## Ti4C2AsS (P-6m2)
ML-r²SCAN results
resistivity ρ at 300 K: 25.2 μΩ-cm

## Zr<sub>2</sub>BN (Cmcm)
ML-r²SCAN results
resistivity ρ at 300 K: 32.0 μΩ-cm

## MgRhAg2 (P4/mmm)
ML-PBEsol with spin–orbit coupling results
resistivity ρ at 300 K: 7.5 μΩ-cm

## Au<sub>12</sub>Rh<sub>2</sub>Pd<sub>5</sub>Zn<sub>6</sub>Ba<sub>4</sub> (Fddd)
ML-r²SCAN results
resistivity ρ at 300 K: 34.1 μΩ-cm

## Ni<sub>2</sub>PdRh (Fm-3m)
ML-PBEsol with spin–orbit coupling results
resistivity ρ at 300 K: 5.3 μΩ-cm

## Ir<sub>2</sub>NiSc<sub>3</sub> (P4/mmm)
ML-r²SCAN results
resistivity ρ at 300 K: 7.9 μΩ-cm

## Ti2Se (P63/mmc)
ML-PBEsol with spin–orbit coupling results
resistivity ρ at 300 K: 66 μΩ-cm

## Ga<sub>4</sub>Y (C2/m)
ML-r²SCAN results
resistivity ρ at 300 K: 34.1 μΩ-cm